Formula, Symmetry, Case, Method, Remark, Result
"a-Si-Y-Mg-O-N (cation ratio Si:Y:Mg = 43:41:16, N/(N+O) = 0.34)", -, -, an ML model of a learned potential, -, mass density (ρ) 3.98 g/cc
Cu7Au3Al4, C2/m, -, "ML-r2SCAN, quasi-harmonic to first order", -, average linear CTE at 300 K (r2SCAN) 16.0 10⁻⁶/K
BaBiO5P, I-4, -, ML-r2SCAN, -, static relative permittivity 14.7
Sr3Ca/a-SiO2 gate stack, -, -, ML-r2SCAN, a learned potential made the glass; this method failed a lab check, EWF 2.90 eV
CuCsSiS4, I4/mcm, -, ML-r2SCAN, -, electronic part of the relative permittivity at the r²SCAN level 4.34
cubic SnTe(100) on trigonal ZrS2(0001), -, -, ML-r2SCAN+rVV10 with HSE06 band edges, -, hole barrier from SnTe into ZrS2 1.66 eV
Hf2MgZnF12, P1, -, ML-HSE06, -, ε_∞ 2.04
OsInSr2O6, Fm-3m, temp. 300 K, ML-r2SCAN, -, isotopically pure lattice thermal conductivity 3.9 W/(m·K)